crystal, symmetry, method, remark, predicted E_gap [eV]
Bi3AlS7, P21, ML-HSE06, -, 1.75
LiY6Ga3Se14, "P3, No. 143", ML-HSE06, -, 2.50
Ag2HgSiTe4, "Pmn21, No. 31", ML-GW (G0W0@HSE06), -, 1.03
Sr2ZnAs2, "Ibam, No. 72", an ML model of an optimally tuned hybrid, -, 1.61
ZrPCl, "R-3m, No. 166", an ML model of an optimally tuned hybrid with spin-orbit coupling, -, 1.17
Y6HfS8, "Fm-3m, No. 225", ML-HSE06, -, 0.00
SrCaZnF6, "P-31c, No. 163", ML-HSE06, -, 7.81
C16H22O14P4Pr2, P-1, ML-HSE06, 4f levels left out, 5.18
Zn3Ni2F14, "R-3, No. 148", ML-HSE06, -, 3.18
Ba5As2OS, Cmc21, ML-HSE06, -, 1.35
KGdCuO3, "P21, No. 4", ML-HSE06, -, 3.12
BiSb3O9, C2/m, ML-HSE06, -, 3.57
LiTiBe5N5, "P63mc, No. 186", ML-HSE06, -, 2.30
Cl2Se3, "P-1, No. 2", ML-HSE06+D3, -, 2.45
LiFeTi2O6, Pmc21, ML-HSE06, -, 3.78
La3Ga5SiO14, P3, ML-HSE06, -, 5.51